Rough figures, taken from calculations and perturbed at random

Q: What does approximate HSE06 hybrid DFT give for a complex of N incorporated on the S sublattice and O incorporated on the S sublattice in 2H-tungsten disulfide [No. 194] (remark: N_S–O_S(0) has its parts in two layers)?
A: The (0/−1) thermodynamic transition level above the valence band edge is 0.36 eV.

Q: What does approximate HSE06 hybrid DFT give for Be on Al's site next to Si on Al's site in wurtzite AlN [P63mc] (remark: at or just beyond a band edge in HSE06)?
A: The (0/−2) thermodynamic transition level above the valence band edge is 5.55 eV.

Task: estimate the approximate HSE06 hybrid DFT result for C on O's site next to Ga on Zr's site in monoclinic ZrO2 [P21/c].
Answer: (+2/+1) thermodynamic transition level above the valence band edge 2.79 eV

Q: What does approximate HSE06 hybrid DFT give for Al on Hf's site next to a vacancy of O in HfO2 [Pca21]?
A: The (−1/−3) thermodynamic transition level above the valence band edge is 5.25 eV.

Q: What does approximate HSE06 hybrid DFT give for S incorporated on the O sublattice in monoclinic gallium oxide?
A: The (+2/0) thermodynamic transition level above the valence band edge is 1.25 eV.

Task: estimate the approximate HSE06 hybrid DFT result for a complex of substitutional In and substitutional Sn in diamond cubic silicon [No. 227] (remark: at or just beyond a band edge in HSE06).
Answer: (+1/0) thermodynamic transition level above the valence band edge -0.12 eV

Q: What does approximate HSE06 hybrid DFT give for a complex of Ge incorporated on the Al sublattice and Hf incorporated on the Al sublattice in alpha-alumina?
A: The (0/−1) thermodynamic transition level above the valence band edge is 6.66 eV.

Q: What does approximate HSE06 hybrid DFT give for Ti on Hf's site next to Y on Hf's site in HfZrO4 [Pc] (an ordered alloy) (remark: the host may rearrange around Ti_Hf–Y_Hf(+1))?
A: The (+1/0) thermodynamic transition level above the valence band edge is 0.63 eV.